Machine-learning estimates, not calculations

| crystal | space group | case | functional | remark | result |
|---|---|---|---|---|---|
| 2H-MoS₂ | P6₃/mmc | fluorine atom occupying a sulfur lattice site adjacent to a phosphorus atom occupying a molybdenum lattice site | surrogate HSE | - | pair binding energy for (F_S-P_Mo)× from F_S• + P_Mo′ (positive if bound) 1.1 eV |
| α-Al₂O₃ | - | iron atom occupying an aluminum lattice site adjacent to a tungsten atom occupying an aluminum lattice site | surrogate HSE | shallow levels aren't counted | charge-state transition level (1-/0) under the CBM 2.49 eV |
| alpha-BeO | - | carbon atom occupying a beryllium lattice site adjacent to an interstitial iron atom | estimated HSE | - | pair binding energy for (C_Be-Feᵢ)× from C_Be× + Feᵢ× (positive if bound) 2.33 eV |
| polar orthorhombic HfO₂ | Pca2₁ | sulfur atom occupying an oxygen lattice site adjacent to a silicon atom occupying a hafnium lattice site | ML-estimated HSE | - | pair binding energy for E_F = E_v + E_g/2 (positive if bound) 1.74 eV |
| Si-I | - | palladium at a substitutional site adjacent to an interstitial fluorine atom | surrogate HSE | shallow levels aren't counted | acceptor ionization energy (1-/0) 0.87 eV |
| 2H-WSe₂ | - | zirconium atom occupying a tungsten lattice site adjacent to a vacant tungsten site | ML-predicted HSE | shallow levels aren't counted | charge-state transition level (3-/2-) referenced to the VBM 1.29 eV |
| InGaZnO₄ | P2/m | diffusion of interstitial tantalum, ordered crystalline, doubly positive | ML-estimated r²SCAN | - | migration barrier 1.1 eV |
| diamond-cubic Ge | Fd-3m | gallium at a substitutional site adjacent to antimony at a substitutional site | ML-predicted HSE | - | pair binding energy for (Ga_Ge-Sb_Ge)× from Ga_Ge′ + Sb_Ge• (positive if bound) 0.44 eV |
| wurtzite GaN | - | manganese atom occupying a gallium lattice site adjacent to an interstitial sodium atom | ML-estimated HSE | - | pair binding energy for (Mn_Ga-Naᵢ)• from Mn_Ga× + Naᵢ• (positive if bound) 0.21 eV |
| 4H-SiC | P63mc | vacancy of C next to interstitial F | surrogate HSE | shallow levels aren't counted | charge-state transition level (0/1+) referenced to the VBM 1.92 eV |
| zinc-blende SiGe | F-43m | Bi on Ge's site next to P on Ge's site, an ordered alloy | ML-estimated HSE | - | pair binding energy for n-type limit, E_F = E_c (positive if bound) 0.19 eV |
| HfSiO₄ | I4₁/amd | iron atom occupying a hafnium lattice site adjacent to a niobium atom occupying a hafnium lattice site | ML-HSE | shallow levels aren't counted | acceptor ionization energy (1-/0) 3.76 eV |